Ge₁₁As₉Te₈₀ glass was studied in ML-r2SCAN+D3 (remark: a learned potential made the glass), where its estimated electronic band gap ignoring tail states equals 0.9 eV.

Mg₂VO₄ (I4₁/amd) was studied in ML-r2SCAN+U, where its effective mass of electrons equals 6 m₀.

A Mg_Ga center in ordered Ga₀.₁₂₅Al₀.₈₇₅N (Cm) was studied in ML-r2SCAN with HSE06 band edges (remark: further charges may be stable), where its acceptor ionization energy (0/1−) equals 1.0 eV.

A V_Te center in KNaHfTe₃ (C2/m) (in the growth that favours it most) was studied in ML-r2SCAN+rVV10 with HSE06 band edges (remark: further charges may be stable), where its formation energy with the Fermi level at midgap equals 1.0 eV.

Within ML-HSE, an Oᵢ center in HfV₃O₉ (Cc) (remark: further charges may be stable) is found to have an acceptor ionization energy (0/1−) of 1.3 eV.

Within ML-HSE, MgInGaF₆ (P312) is found to have a high-frequency dielectric constant ε_∞ of 2.3.

Within ML-r2SCAN+rVV10, nickel(001) bonded to potassium bromide (110) (remark: this method failed a lab check) is found to have a work of separation of 0.7 J m-2.

Within ML-r²SCAN, the (01-12) surface of HoSi₈Ni₈Te₈H₃ (R3m) is found to have a WF of 4.6 eV.